A fitted model's guesses for known or invented materials (not first-principles results):

compound & symmetry & case & method & remark & result \\
\hline
BaTiO3/La0.5Bi0.5Lu0.5Y0.5O3 on NdScO3(001) & - & - & an ML model of a dielectric-dependent hybrid+SOC & this method failed a lab check & hole barrier from the first layer into the second -0.8 eV \\
amorphous Sb14Ge86 & - & - & ML-r²SCAN+rVV10 & a learned potential made the glass & density 5.5 g/cm³ \\
InP$_{3}$ deposited on InAlAs$_{2}$(001) & - & - & ML-r²SCAN with HSE06 band edges & this method failed a lab check & electron barrier 0.6 eV \\
Hf3Fe2Ga3 & P63/mcm & (10-12) surface & ML-r²SCAN & - & surface energy 2.0 J/m² \\
MgPd$_{2}$Al & P4/mmm, no. 123 & - & ML-r²SCAN+rVV10 & - & estimated band gap 0.0 eV \\
Sr$_{3}$Gd(CN$_{2}$)$_{2}$F$_{5}$ & Cm, no. 8 & migration of the fluorine interstitial, ion charge: -1, path: the easiest & ML-r²SCAN on a learned potential's paths & - & migration barrier 0.3 eV \\
HgPb$_{4}$N$_{2}$H$_{4}$Cl$_{2}$ & C2/m, no. 12 & - & ML-r²SCAN+rVV10 & - & hole mass 0.7 m_e \\
Mg$_{3}$Mo$_{2}$O$_{7}$ & I4/mmm, no. 139 & - & ML-r²SCAN & - & shear modulus 91 GPa \\
Mg(SeH)$_{2}$ & Fdd2, no. 43 & (100) surface plane & ML-r²SCAN & - & surface energy 0.2 J/m² \\
amorphous Fe71La17N12 & - & - & ML-r²SCAN & a learned potential made the glass & formation energy 0.0 eV/atom \\
Hg$_{0.375}$Cd$_{0.625}$S/In$_{0.3125}$Al$_{0.6875}$As on InP(001) & - & - & ML-HSE06+SOC & this method failed a lab check & hole barrier from the first layer into the second -0.8 eV \\
MoSeS & Cm, no. 8 & sulfur vacancy (VS), at the allowed chemical potentials that minimize its formation energy & ML-r²SCAN+rVV10 with HSE06 band edges & further charges may be stable & formation energy with Fermi level in mid gap 1.8 eV \\
Ba3Al on amorphous Al2O3 with 4.5 O/nm² between them & - & - & ML-r²SCAN & a learned potential made the glass; this method failed a lab check & effective work function 3.1 eV \\
La$_{3}$PSe$_{2}$ & C2/c, no. 15 & - & ML-r²SCAN+rVV10 & - & bulk modulus 76 GPa \\
amorphous tantalum-nitrogen-hydrogen (59 at.% Ta, 18 at.% N and 23 at.% H, density 2.543 g/cm³) & - & - & ML-r²SCAN & a learned potential made the glass & static dielectric constant 17 \\
Ge in the Pd matrix (T = 700 K) & - & - & ML-r²SCAN & - & free energy of segregation to grain boundaries -0.6 eV \\
ScZrTa$_{2}$C$_{4}$ & I4/mmm, no. 139 & paired Ta-on-Sc and Sc-on-Ta antisites, charge: 0 & ML-r²SCAN & - & energy to exchange two nearby atoms -0.1 eV \\
BaYMn$_{3}$GaO$_{7}$ & P6$_{3}$mc, no. 186 & (10-10) surface plane, from the bulk band edges & ML-r²SCAN & - & ionization potential 4.1 eV \\
Bi$_{8}$SiF$_{6}$ & C2/c, no. 15 & - & ML-HSE & - & estimated band gap 0.8 eV \\
fluorite-type RaF$_{2}$ & - & at a temperature of 300 K & ML-r²SCAN & - & isotopically pure lattice thermal conductivity 7 W/(m K) \\
TiNiSb & Pnma, no. 62 & paired Ni-on-Ti and Ti-on-Ni antisites, charge: 0 & ML-r²SCAN & - & energy to exchange two nearby atoms 1.6 eV \\
PbTiO$_{3}$/Ba$_{0.5}$Sr$_{0.5}$ZrO$_{3}$ on SrHfO$_{3}$(001) & - & - & an ML model of a dielectric-dependent hybrid+SOC & this method failed a lab check & hole barrier from the first layer into the second 1.5 eV \\
CaRuO$_{4}$ & P-1, no. 2 & - & ML-r²SCAN & - & formation energy -1.8 eV per atom \\
In3AlAs4 & P-43m & interstitial H & an ML model of the study of a defect (r²SCAN+rVV10, against HSE06's band edges) & further charges may be stable & defect's formation energy in mid-gap, under the growth that favours it 1.8 eV \\